Machine-learning estimates, not calculations

Compound; Method; Remark; Ideal work of separation (W_sep) [J/m²]
orthorhombic ZnGeN2(100) on a rhombohedral MgCN2(01-12) substrate; surrogate r2SCAN+rVV10; -; 1.59
Pm-3m ScAl3(110) on Pnma LaScO3(100); surrogate r2SCAN+rVV10; this method failed a lab check: work of separation; 1.96
cubic ScSb(100) on a tetragonal BaTiO3(100) substrate; surrogate r2SCAN+rVV10; this method failed a lab check: work of separation; 1.58
tetragonal FeF2(101) on a cubic BAs(110) substrate; surrogate r2SCAN+rVV10; -; 1.37
Fm-3m Cu(111) on Pm-3m Cu3Au(100); surrogate r2SCAN+rVV10; -; 3.48
cubic LuS(100) on an orthorhombic OsAs2(010) substrate; surrogate r2SCAN+rVV10; this method failed a lab check: work of separation; 1.99
orthorhombic CaAg(010) on a hexagonal WN(0001) substrate; surrogate r2SCAN+rVV10; -; 3.67
monoclinic CoGe(100) on a rhombohedral NaNO3(10-11) substrate; surrogate r2SCAN+rVV10; this method failed a lab check: work of separation; 0.43